Estimates from a network trained on simulations for real and hypothetical materials (not calculations).

Formula & Method & Remark & Electron Schottky barrier [eV] \\
\hline
Ni3Ge/BAs (001) metal-semiconductor junction & ML-r2SCAN with HSE06 band edges & this method failed a lab check & 1.41 \\
ScGe/Si (111) metal-semiconductor junction & ML-r2SCAN with HSE06 band edges & this method failed a lab check & 0.27 \\
TiRe on Ge(110) & ML-r2SCAN with HSE06 band edges & this method failed a lab check & 0.49 \\
TiPdGe on GaN(000-1) & ML-r2SCAN with HSE06 band edges & this method failed a lab check & 0.79 \\
OsO2/Ga2AsSb (110) metal-semiconductor junction & ML-r2SCAN with HSE06 band edges & this method failed a lab check & 0.15 \\
MoAl5 on GaN(10-10) & ML-r2SCAN with HSE06 band edges & this method failed a lab check & 0.75 \\
IrSi/4H-SiC (0001) metal-semiconductor junction & ML-r2SCAN with HSE06 band edges & this method failed a lab check & 1.90 \\
Ta5B6/AlGaN2 (10-10) metal-semiconductor junction & ML-r2SCAN with HSE06 band edges & this method failed a lab check & 1.77 \\
NbZn3/AlN (0001) metal-semiconductor junction & ML-r2SCAN with HSE06 band edges & this method failed a lab check & 2.60 \\
Mg2Au/InP (001) metal-semiconductor junction & ML-r2SCAN with HSE06 band edges & this method failed a lab check & 0.22 \\
LaIr2 on BAs(001) & ML-r2SCAN with HSE06 band edges & this method failed a lab check & 1.28 \\
CoSn2/Si (001) metal-semiconductor junction, with Ti segregation & ML-r2SCAN with HSE06 band edges & this method failed a lab check & 0.48 \\
YRh/Si (110) metal-semiconductor junction, with S segregation & ML-r2SCAN with HSE06 band edges & this method failed a lab check & 0.41 \\
ScGe/Si (110) metal-semiconductor junction & ML-r2SCAN with HSE06 band edges & this method failed a lab check & 0.37 \\
PtAl2/3C-SiC (110) metal-semiconductor junction & ML-r2SCAN with HSE06 band edges & this method failed a lab check & 0.86 \\
RhO2 on ZnO(0001) & ML-r2SCAN with HSE06 band edges & this method failed a lab check & 1.36 \\
YSb/α-Ga2O3 (11-20) metal-semiconductor junction & ML-r2SCAN with HSE06 band edges & this method failed a lab check & 0.50 \\
TiNi/AlP (001) metal-semiconductor junction & ML-r2SCAN with HSE06 band edges & this method failed a lab check & 0.52 \\
ScCo/diamond (110) metal-semiconductor junction & ML-r2SCAN with HSE06 band edges & this method failed a lab check & 4.22 \\
MoN/ZnO (10-10) metal-semiconductor junction & ML-r2SCAN with HSE06 band edges & this method failed a lab check & 0.16 \\
HfAl3 on Ge(111) & ML-r2SCAN with HSE06 band edges & this method failed a lab check & 0.52 \\
Pt3Pb/InP (001) metal-semiconductor junction & ML-r2SCAN with HSE06 band edges & this method failed a lab check & 0.41 \\
Mo5Si3/c-BN (001) metal-semiconductor junction & ML-r2SCAN with HSE06 band edges & this method failed a lab check & 3.16 \\
Ni/Si (111) metal-semiconductor junction, with F segregation & ML-r2SCAN with HSE06 band edges & this method failed a lab check & 0.61 \\
ScZn/Si (110) metal-semiconductor junction & ML-r2SCAN with HSE06 band edges & this method failed a lab check & 0.25 \\
W2B/AlGaN2 (10-10) metal-semiconductor junction & ML-r2SCAN with HSE06 band edges & this method failed a lab check & 1.55 \\
TiZn2/GaP (110) metal-semiconductor junction & ML-r2SCAN with HSE06 band edges & this method failed a lab check & 1.09 \\
TaNi2Ga/H-terminated diamond (111) metal-semiconductor junction & ML-r2SCAN with HSE06 band edges & this method failed a lab check & 4.84 \\
HfGa3 on ZnS(001) & ML-r2SCAN with HSE06 band edges & this method failed a lab check & 1.09 \\
ScNiGa2/β-Ga2O3 (001) metal-semiconductor junction & ML-r2SCAN with HSE06 band edges & this method failed a lab check & -0.04 \\
WB2/AlGaSb2 (110) metal-semiconductor junction & ML-r2SCAN with HSE06 band edges & this method failed a lab check & 0.26 \\
CoSn2/Si (001) metal-semiconductor junction, with Al segregation & ML-r2SCAN with HSE06 band edges & this method failed a lab check & 0.59 \\